Machine-learning estimates, not calculations

| Crystal | Functional | Remark | Work of separation (WoS) [J/m²] |
|---|---|---|---|
| rhombohedral Sb<sub>2</sub>Te<sub>3</sub>(0001) on top of cubic Ar(111) | ML-r²SCAN+rVV10 | - | 0.1 |
| hexagonal close-packed Os(10-10) on top of orthorhombic CaBr<sub>2</sub>(110) | ML-r²SCAN+rVV10 | this method failed a lab check: work of separation | 0.5 |